Calculated results with some random noise added

Formula, Symmetry, Case, Functional, Remark, Result
rutile germanium dioxide, -, "interstitial vanadium diffusion, q = +2, unpaired electrons: 3", approximate HSE06, -, migration barrier (along [0 0 1]) 1.67 eV
diamond cubic Si, Fd-3m, Al on Si's site next to interstitial C, approximate HSE06, Al_Si–C_i can rearrange into a lower defect, transition level above valence band (0/-1) 0.29 eV
CaF2, Fm-3m, "S migration by the interstitial mechanism, fluorite-type, charge +2", approximate HSE06, -, migration barrier (in all three dimensions) 1.07 eV
HfZrO4, Pc, "Si on Hf's site next to a vacancy of O, an ordered alloy", approximate HSE06, some electrons of Si_Hf(-2) may be the host's own, binding energy (positive if they attract) (Si_Hf(-2) + v_O(0) → Si_Hf–v_O(-2)) 0.96 eV
alpha-gallium nitride, -, complex formed by a Sn-on-Ga substitution and a native N interstitial, approximate HSE06, -, binding energy (positive if they attract) (Sn_Ga(+1) + N_i(-1) → Sn_Ga–N_i(0)) 0.42 eV
polar orthorhombic hafnium oxide, -, "Fe_{i} diffusion, q = 0, unpaired electrons: 2", approximate HSE06, -, migration barrier (along [0 0 1]) 1.42 eV
beta-gallium oxide, No. 12, complex formed by a Mg-on-Ga substitution and a N-on-O substitution, approximate HSE06, -, binding energy (positive if they attract) (Fermi level at the host's own trapped hole's level) 1.4 eV
cubic Y2O3, Ia-3, F on O's site next to Ge on Y's site, approximate HSE06, -, binding energy (positive if they attract) (F_O(0) + Ge_Y(-1) → F_O–Ge_Y(-1)) 1.4 eV
zinc-blende Si0.5Ge0.5, No. 216, "complex formed by an As-on-Si substitution and a F interstitial defect, ordered alloy structure", approximate HSE06, F_i can rearrange into a lower defect, binding energy (positive if they attract) (As_Si(+1) + F_i(-1) → As_Si–F_i(0)) 0.64 eV
rhombohedral perovskite lanthanum aluminate, -, complex formed by a Hf-on-Al substitution and a N-on-O substitution, approximate HSE06, Hf_Al–N_O(+4) has rearranged away from the named sites; Hf_Al–N_O(+4) may not be converged, binding energy (positive if they attract) (Hf_Al(+1) + N_O(+3) → Hf_Al–N_O(+4)) -0.65 eV
zircon-type hafnium silicate, -, complex formed by a Ti-on-Hf substitution and a vacancy on the Hf sublattice, approximate HSE06, Ti_Hf–v_Hf(-4) may not be converged; v_Hf(-4) may not be converged, binding energy (positive if they attract) (Fermi level at mid-gap) 0.33 eV
zinc-blende gallium arsenide, -, "V_{As}-mediated Te_{As} diffusion, q = +2", approximate r2SCAN, "The guest and the vacancy have formal charges of one sign, so they may repel, and be kept together only by the definition; The lowest form's or the saddle's largest moves, in the smaller cell and then in HSE06, add up to over 0.8 Å, so HSE06's value is less sure", migration barrier (in all three dimensions) 2.52 eV
zinc-blende boron arsenide, -, complex formed by an As-on-B antisite and a Be-on-B substitution, approximate HSE06, -, transition level above valence band (+1/0) 0.89 eV
cubic indium oxide, -, complex formed by a C-on-O substitution and a F interstitial defect, approximate HSE06, C_O–F_i(+3) can rearrange into a lower defect; C_O–F_i(+3) may not be converged; C_O–F_i(+2) can rearrange into a lower defect, transition level above valence band (+3/+2) 1.97 eV
monoclinic ZrO2, P21/c, Al on Zr's site next to Ge on Zr's site, approximate HSE06, -, transition level above valence band (0/-1) 1.3 eV
rhombohedral lithium tantalate, -, "Ga_{i} diffusion, q = +3", approximate HSE06, -, migration barrier (within the (0 0 1) plane) 2.82 eV
sinoite (disilicon dinitride oxide), -, complex formed by a N-on-O antisite and an O-on-N antisite, approximate HSE06, -, binding energy (positive if they attract) (N_O(-1) + O_N(-1) → N_O–O_N(-2)) 0.05 eV
alpha-alumina, -, complex formed by a Hf-on-Al substitution and a Zn-on-Al substitution, approximate HSE06, Hf_Al–Zn_Al(-2) is lower with its parts further apart, binding energy (positive if they attract) (Hf_Al(-1) + Zn_Al(-1) → Hf_Al–Zn_Al(-2)) -0.26 eV
zinc-blende indium phosphide, -, complex formed by a S-on-P substitution and a vacancy on the In sublattice, approximate HSE06, S_P–v_In(+1) can rearrange into a lower defect; S_P–v_In can rearrange into a lower defect; v_In(0) can rearrange into a lower defect; the host may rearrange around v_In(0); v_In can rearrange into a lower defect, binding energy (positive if they attract) (Fermi level at the valence band's top) 0.55 eV
TiC, Fm-3m, "Zn migration by the vacancy mechanism, rock-salt, on Ti's site, paired with a vacancy of Ti", approximate r2SCAN, "The search reached its limit of time before it had tried every likely hop, so a lower path is likelier than usual; The C atoms round a vacancy of Ti can bond to each other in many ways, of which a search meets only some", migration barrier (in all three dimensions) 5.63 eV
La2O3, P-3m1, "Pt migration by the interstitial mechanism, hexagonal, charge +2", approximate r2SCAN, -, migration barrier (within the (0 0 1) plane) 1.9 eV
diamond (carbon), -, complex formed by B on a lattice site and Si on a lattice site, approximate HSE06, -, transition level above valence band (+1/0) 0 eV
wurtzite BeO, P63mc, B on Be's site next to Li on Be's site, approximate HSE06, -, transition level above valence band (+1/0) 0.62 eV
WSe2, P63/mmc, "In migration by the interstitial mechanism, bulk 2H, charge +1", approximate r2SCAN, "r2SCAN's barrier changed by -0.24 eV from the smaller supercell to the larger, so it may not be converged in the cell's size", migration barrier (within the (0 0 1) plane) 1.48 eV
alpha-quartz SiO2, P3221, C on Si's site next to Ga on Si's site, approximate HSE06, -, binding energy (positive if they attract) (C_Si(0) + Ga_Si(-1) → C_Si–Ga_Si(-1)) 0.23 eV
rutile (titanium dioxide), -, complex formed by a H interstitial defect and a H interstitial defect, approximate HSE06, sensitive to the host's soft mode, binding energy (positive if they attract) (H_i(0) + H_i(0) → H_i–H_i(0)) 0.11 eV
3C-silicon carbide, No. 216, vacancy on the C sublattice, approximate HSE06, -, transition level above valence band (+2/+1) 1.75 eV
diamond-cubic Ge, Fd-3m, S on Ge's site next to interstitial O, approximate HSE06, -, transition level above valence band (+1/0) 0.26 eV
zinc-blende gallium phosphide, -, "V_{P}-mediated S_{P} diffusion, q = +2", approximate r2SCAN, "The guest and the vacancy have formal charges of one sign, so they may repel, and be kept together only by the definition", migration barrier (in all three dimensions) 2.57 eV
C54 titanium disilicide, -, V_{Ti}-mediated Cr_{Ti} diffusion, approximate r2SCAN, -, migration barrier (along [0 1 1]) 4.22 eV
CuAu-I ordered In0.5Ga0.5As, -, "complex formed by a Si-on-Ga substitution and a vacancy on the In sublattice, ordered alloy structure", approximate HSE06, Si_Ga–v_In can rearrange into a lower defect; v_In can rearrange into a lower defect, binding energy (positive if they attract) (Si_Ga(+1) + v_In(-1) → Si_Ga–v_In(0)) -0.08 eV
hexagonal boron nitride, -, "K_{i} diffusion, q = +1", approximate r2SCAN, -, migration barrier (within the (0 0 1) plane) 0.06 eV